Formula  Functional  Remark  Separation work [J m⁻²]
cubic TiC(100)/cubic Lu2O3(110)  ML-r²SCAN+rVV10  this method failed a lab check  1.20
TiSi2(021) [Cmcm]/cubic CaTe(100)  ML-r²SCAN+rVV10  this method failed a lab check  0.57
Fm-3m Ag(100) on Fm-3m Rb2S(111), fit 2  ML-r²SCAN+rVV10  this method failed a lab check  0.35
hexagonal Pd2Ge(10-10)/rhombohedral MoS2(0001)  ML-r²SCAN+rVV10  this method failed a lab check  0.88
orthorhombic Zr3AlN(021)/trigonal GaPO4(0001)  ML-r²SCAN+rVV10  this method failed a lab check  3.29
rhombohedral Y2C(10-14)/fcc Rh(100)  ML-r²SCAN+rVV10  this method failed a lab check  3.79
hexagonal WC(10-10)/trigonal HfS2(0001)  ML-r²SCAN+rVV10  this method failed a lab check  0.30
hexagonal NiAs(10-10)/orthorhombic Gd3GaO6(110)  ML-r²SCAN+rVV10  this method failed a lab check  0.80